Estimated by a model fitted to DFT

ML-DFT-HSE06 gives the manganese–titanium complex (Mn_{i}–Ti_{In}) in cubic indium sesquioxide a binding energy (positive if they attract) (between neutral defects) of 0.17 eV.
ML-predicted DFT-r2SCAN gives W migration by the vacancy mechanism in C [Fd-3m] (diamond-cubic, on C's site, paired with a vacancy of C, charge -2) a migration barrier of 7.93 eV.
surrogate DFT-HSE06 gives H on Si's site next to interstitial Na in diamond cubic Si [Fd-3m] a binding energy (positive if they attract) (Fermi level at the valence band's top) of 0.49 eV.
ML-DFT-HSE06 predicts that the iron–boron complex (Fe_{i}–B_{Ga}) in ZB gallium(III) arsenide has a binding energy (positive if they attract) (between neutral defects) of 0.12 eV.
surrogate DFT-HSE06 gives the copper–cadmium complex (Cu_{Ga}–Cd_{Ga}) in 3C-gallium(III) phosphide (remark: shallow levels aren't counted) a transition level above valence band (0/-1) of 0.12 eV.
surrogate DFT-HSE06 predicts that F on O's site next to Na on Zr's site in HfZrO4 [Pc] (an ordered alloy) has a binding energy (positive if they attract) (F_O(+1) + Na_Zr(-1) → F_O–Na_Zr(0)) of 0.88 eV.
ML-predicted DFT-HSE06 gives the vacancy–germanium complex (V_{Ga}–Ge_{In}) in CuAu-I ordered InGaAs2 [P-4m2] (an ordered alloy) (remark: shallow levels aren't counted) a transition level above valence band (-1/-2) of 0.35 eV.
estimated DFT-HSE06 gives the calcium–aluminum complex (Ca_{Si}–Al_{Si}) in quartz (silicon dioxide) [P3221] (remark: shallow levels aren't counted) a transition level above valence band (+1/0) of 1.11 eV.
ML-predicted DFT-HSE06 predicts that the copper–vacancy complex (Cu_{i}–V_{O}) in sapphire (aluminium oxide) (remark: shallow levels aren't counted) has a transition level above valence band (-1/-3) of 8.02 eV.
surrogate DFT-HSE06 predicts that the yttrium–boron complex (Y_{Hf}–B_{Hf}) in monoclinic hafnium dioxide (remark: shallow levels aren't counted) has a transition level above valence band (+1/0) of 0.51 eV.
ML-DFT-HSE06 predicts that In on Mg's site next to interstitial Na in MgO [Fm-3m] has a binding energy (positive if they attract) (In_Mg(0) + Na_i(+1) + e⁻ → In_Mg–Na_i(0)) of 0.42 eV.
ML-estimated DFT-HSE06 predicts that the carbon–carbon complex (C_{Sr}–C_{O}) in tetragonal strontium titanium oxide [I4/mcm] has a binding energy (positive if they attract) (C_O(0) + C_Sr(0) → C_O–C_Sr(0)) of 2.77 eV.
surrogate DFT-HSE06 predicts that the manganese–vacancy complex (Mn_{i}–V_{N}) in β-trisilicon tetranitride (remark: shallow levels aren't counted) has a transition level below conduction band (+2/+1) of 4.59 eV.
estimated DFT-r2SCAN gives diffusion of titanium-site calcium via titanium vacancies in rock-salt titanium monocarbide [Fm-3m] a migration barrier of 4.89 eV.
ML-DFT-HSE06 predicts that the strontium–manganese complex (Sr_{Zr}–Mn_{Zr}) in m-zirconium oxide (remark: shallow levels aren't counted) has a transition level above valence band (+1/0) of 0.86 eV.
ML-DFT-HSE06 gives Si on Ga's site next to Te on O's site in β-Ga2O3 [C2/m] (remark: shallow levels aren't counted) a transition level above valence band (+3/+1) of 1.2 eV.